Surrogate-model predictions

ML-HSE06 gives Li on Zr's site next to interstitial H in monoclinic ZrO2 (space group P21/c) (remark: shallow levels aren't counted) a transition level below conduction band (-2/-4) of 0.35 eV.
estimated HSE06 gives a pair made of Cu on the Hf site and Mg on the Hf site in monoclinic hafnium oxide (remark: shallow levels aren't counted) a transition level below conduction band (-4/-5) of 1.95 eV.